Neural-network predictions for known or invented materials:

M-type Ga12BaO19, neutral vacancy on the O sublattice, O-rich chemical potentials by ML-r2SCAN meta-GGA -> formation energy E_f 4.6 eV
Sr4BaAu2O8 (I4/mmm) by ML-r2SCAN meta-GGA -> static ε_r 14
monolayer MoSSe (Se side down)/Ti(11-20) interface by ML-r2SCAN+rVV10 -> work per unit area to rigidly separate the interface 3.1 J m⁻²
amorphous Fe61Al22Co8Ta9 by ML-r2SCAN meta-GGA (remark: a learned potential made the glass; the modulus is about 15% above a fully relaxed glass's) -> elastic modulus 145 GPa
NaTlGeF6 (P312) by ML-HSE06 hybrid DFT -> estimated band gap E_g 6.1 eV
In2Mn (Imma, orthorhombic) by ML-r2SCAN meta-GGA -> compression modulus 56 GPa
GaBa2GeN (P2_1/m, monoclinic), K at the Ba position, under the most favorable growth conditions for the defect by ML-r2SCAN+rVV10 with HSE06 band edges (remark: further charges may be stable) -> midgap formation energy 0.7 eV
Au3Cu–Si(111) interface by ML-r2SCAN with HSE06 band edges (remark: this method failed a lab check) -> Schottky barrier to the conduction band 0.7 eV
TiFe2O4 (C2/c, monoclinic) by ML-r2SCAN, with HSE06's ε∞ -> static ε_r 23
a-Se-Ge-Si (34 at.% Ge and 25 at.% Si, balance Se) by ML-r2SCAN with HSE06's shift (remark: a learned potential made the glass; this method failed a lab check) -> estimated Tauc optical gap 1.0 eV
ordered YVTe0.5S3.5 (I2_12_12_1, orthorhombic), vanadium-on-Y antisite by ML-r2SCAN with HSE06 band edges (remark: further charges may be stable) -> donor level (+1/0) above E_v 0.4 eV
amorphous Si93Mg7 oxynitride with 22% N by ML-r2SCAN meta-GGA (remark: a learned potential made the glass) -> estimated E_g (with band tails) 3.9 eV
Al4Ni2YCa (Amm2, orthorhombic) by ML-r2SCAN meta-GGA -> estimated band gap E_g 0.0 eV
SnMgCo2Te3S (Cm, monoclinic) by ML-r2SCAN+rVV10 -> lattice contribution to the thermal conductivity at 300 K (directional average, single isotope per element, r2SCAN + BTE) 3 W/m·K
RhGa–InGaP2(110) interface by ML-r2SCAN meta-GGA -> interface energy 0.8 J m⁻²
Mo3Ti16Mg6C12 (R-3m, rhombohedral) by ML-r2SCAN meta-GGA -> direction-averaged coefficient of linear thermal expansion (CLTE) at 300 K 7 ppm/°C
Cs3In3RhO8 (R-3m) by ML-r2SCAN meta-GGA -> conduction-band effective mass 3 m0
(110) Co12Ho3NdB24 surface (Pbam, orthorhombic) by ML-r2SCAN meta-GGA -> surface energy γ 2.5 J m⁻²
TlDySe3 (R3m, rhombohedral), As interstitial, under the most favorable growth conditions for the defect by ML-r2SCAN+rVV10 with HSE06 band edges (remark: further charges may be stable) -> midgap formation energy 1.1 eV
Ni2KP9 (P6/mmm, hexagonal) by ML-r2SCAN meta-GGA -> estimated band gap E_g 0.0 eV
Al0.4375Ga0.5625As/Al0.5625Ga0.4375As0.6875P0.3125 on ZnSe(001) by ML-HSE06+SOC (remark: this method failed a lab check) -> conduction band offset E_c(Al0.5625Ga0.4375As0.6875P0.3125) − E_c(Al0.4375Ga0.5625As) -0.2 eV
orthorhombic CaSc2O4(001)/rhombohedral Al2O3(01-12) interface by ML-r2SCAN+rVV10 with HSE06 band edges -> valence band offset E_v(CaSc2O4) − E_v(Al2O3) 0.5 eV
SrCaAsI (R3m) by ML-r2SCAN+rVV10 -> estimated band gap E_g 1.8 eV
a-Ag-S-Ge (41 at.% S and 7 at.% Ge, balance Ag) by ML-r2SCAN+rVV10 (remark: a learned potential made the glass) -> elastic modulus 41 GPa